Formula & Symmetry & Functional & Mean electron mass [m_e] \\
\hline
rhombohedral AcHICl & R3m & ML-r2SCAN+rVV10 & 0.83 \\
rhombohedral CaNiPd₂O₆ & R3m & ML-r2SCAN meta-GGA & 1.80 \\
cubic KCaHgCl₅ & P4̄3m & ML-r2SCAN+rVV10 & 0.62 \\
tetragonal CaBi₂F₈ & I4/mmm & ML-r2SCAN, without spin-orbit coupling, over all directions & 0.87 \\
tetragonal ordered In₀.₈₇₅Al₀.₁₂₅P & I4₁/a & ML-r2SCAN+rVV10 & 0.117 \\
Ni11O12 & P3112 & ML-r2SCAN+U & 3.7 \\
triclinic Ta₃NiBi₂PbC₆O₂₄ & P1̄ & ML-r2SCAN+rVV10 & 8.0 \\
triclinic Ge₃As₄Se₁₁S₃ & P1 & ML-r2SCAN+rVV10 & 0.81 \\
triclinic C₁₅H₁₃MnNO₅ & P1̄ & ML-r2SCAN+rVV10 & 5.4 \\
orthorhombic Mg₁₆PS₁₅ & Fmm2 & ML-r2SCAN meta-GGA & 2.76 \\
Ra3Lu4O9 & R3 & ML-r2SCAN meta-GGA & 0.43 \\
Ca16HgSn15O48 & R3 & ML-r2SCAN meta-GGA & 4.1 \\
tetragonal YAgCr₂O₈ & I4̄m2 & ML-r2SCAN+U & 1.46 \\
rhombohedral BiGeTe₃ & R3̄ & ML-r2SCAN+rVV10 & 0.121 \\
triclinic SrTi₂F₁₀ & P1̄ & ML-r2SCAN meta-GGA & 10.8 \\
orthorhombic RbCdRhF₆ & Pbcm & ML-r2SCAN meta-GGA & 3.3 \\
trigonal ordered AlTe₀.₅S₂.₅ & P3 & ML-r2SCAN+rVV10, without spin-orbit coupling, over all directions & 0.99 \\
monoclinic Ca₂YVO₆ & P2₁/c & ML-r2SCAN+U & 1.33 \\
monoclinic C₁₀H₈Te₂F₂O₂Pb & C2/c & ML-r2SCAN+rVV10 & 1.96 \\
orthorhombic Cs₅NbTe₄Br₂ & Amm2 & ML-r2SCAN+rVV10 & 1.79 \\
tetragonal V₈Si₃O₁₆ & P4̄m2 & ML-r2SCAN+U & 9.1 \\
orthorhombic Na₂GaAlSe₄ & Fddd & ML-r2SCAN+rVV10 & 0.40 \\
triclinic C₁₃H₁₅NO & P1̄ & ML-r2SCAN+rVV10 & 5.5 \\
monoclinic Tl₂UPu₂Se₆ & C2/m & ML-r2SCAN+rVV10 & 7.7 \\